Estimates for ideal, clean interfaces

estimated r2SCAN+rVV10 run on I4/m Ga2Te5(100) on R-3m RbYS2(0001) finished: work of separation = 0.29 J/m2
estimated r2SCAN+rVV10 run on I4/mmm Hf3Te2(001) on I-4 ZnIn2Se4(100) (remark: this method failed a lab check: work of separation) finished: work of separation = 0.23 J/m2
estimated r2SCAN+rVV10 run on Cmcm HfGe2(010) on R-3m Sb2Te3(0001) (remark: this method failed a lab check: work of separation) finished: work of separation = 1.06 J/m2
estimated r2SCAN+rVV10 run on SiTe2 (0001) [P-3m1]/Cu3PSe4 (010) [Pmn21] interface (remark: this method failed a lab check: work of separation) finished: work of separation = 0.28 J/m2